Surrogate-model predictions

ML-estimated r²SCAN+rVV10 run on Fm-3m potassium iodide (100)/P2_1/c tantalum oxynitride (100) stack finished: work of separation per unit area = 0.61 J m⁻²
ML-estimated r²SCAN+rVV10 run on P-42m AgIn5Se8 (001)/P6_3/mmc MgMoN2 (10-12) stack finished: work of separation per unit area = 0.52 J m⁻²
ML-estimated r²SCAN+rVV10 run on I4_1/amd yttrium disilicide (103)/P6_3/mmc osmium (10-10) stack finished: work of separation per unit area = 3.93 J m⁻²
ML-estimated r²SCAN+rVV10 run on I4/m barium calcium tungstate (001)/C2/m aluminum niobate (001) stack finished: work of separation per unit area = 1.13 J m⁻²
ML-estimated r²SCAN+rVV10 run on Fm-3m PmPo(100) on P213 CoSi(100) finished: work of separation per unit area = 2.27 J m⁻²